This document contains no calculations or measurements, only machine-learned estimates of what each named method would give. Some random noise has been added.

As for Ge (Fd-3m) containing the Co interstitial attached to the BV complex, the trapping energy (energy released when the neutral cluster binds one more neutral interstitial) with ML-estimated HSE06 comes out at 3.9 eV.
The predicted relaxed film-substrate work of separation for the Bi(0001)/MnP-type NiSi(210) junction incorporating 7.1 O atoms per square nanometre (remark: not checked against measurements), using ML-estimated r2SCAN, is 0.5 J/m².
For reference, the ML-estimated HSE06 neutral-pair binding energy for an extra Fe atom between lattice sites paired with substitutional Cl on the C site at nearest-neighbour distance in SiC (F-43m) is about 1.6 eV.
For the interface segregation energy (lowest-energy interface site minus semiconductor bulk site) of Te on a host lattice site at the junction of W (bcc) and SiGe(001) (remark: an idealized interface), ML-estimated r2SCAN yields -1.5 eV.
For the best-site segregation energy of the Rh2Ge (Co2Si type)/Si(001) heterointerface hosting vanadium at an interstitial site (remark: an idealized interface), ML-estimated r2SCAN yields about -2.3 eV.
For the segregation energy (best interface site versus semiconductor bulk, negative values favour pile-up) for one S atom in an interstitial position placed at the Pb-on-Si(001) interface (remark: an idealized interface), the ML-estimated r2SCAN value is -2.50 eV.
The ML-estimated HSE06 functional places the binding energy (drop in energy from two distant neutral defects to one neutral pair) for Bi on the O sublattice directly beside interstitial Al in anatase TiO2 at 1.0 eV.
Within ML-estimated HSE06, the pair binding strength (energy by which the neutral pair lies below its separate neutral constituents) for the Nb_Ge substitutional defect immediately neighbouring the Li interstitial in germanium comes to 1.00 eV.
We report the ML-estimated r2SCAN relaxed separation work (lower of the values for leaving the impurity on the film or on the substrate) for the Hf(0001)/Fe2P-type Pd2Si(11-21) stack with C at an areal density of 12.2 nm^-2 between the layers (remark: not checked against measurements) as 1.7 J/m².
The table lists the ML-estimated HSE06 neutral binding energy (referenced to the two isolated neutral defects, positive if pairing is favoured) for the H-on-Ge substitution and an interstitial Ru atom in adjacent positions in the SiGe (F-43m) lattice as about 3.40 eV.
The defect-pair binding energy (all species neutral, positive for attraction) obtained with ML-estimated HSE06 for tetragonal SrTiO3 in which an empty Sr lattice site has captured the F interstitial is 1.0 eV.
With exchange and correlation described by ML-estimated r2SCAN, the dopant segregation energy for an interstitial O atom at the interface between CuAl and Si(110) (remark: an idealized interface) is -1.3 eV.
In this work, the segregation energy per dopant atom for a single Hf interstitial placed at the Yb-on-Si(001) interface (remark: an idealized interface) at the ML-estimated r2SCAN level is about -1.0 eV.
Method: ML-estimated HSE06; property: binding energy (energy released when two neutral defects form a neutral pair); structure: a defect pair in monolayer MoSe2 with one Ni atom adsorbed on the sheet next to the W-on-Mo substitution; value: 1.5 eV.
